Estimates, from a fitted model

# ML-estimated characteristic Debye temperature [K]; ML-estimated volume per atom [Å³ per atom]; ML-estimated melting point [K]
TcO6 (Cmcm) | 217, 15.09, 358
BaNd2S4 | 267, 25.9, 1954
SiNi2Te | 253, 15.67, 1227
Dy0.1Y0.9Mg2Cu9 | 320, 14.48, 1181
Cu1.06Mn0.98As0.816Au0.144 | 251, 15.22, 1142
CoRh5 | 462, 13.43, 1846
ScSi4Rh3 | 479, 14.31, 1844
HfMg (P4/nmm) | 261, 22.3, 1438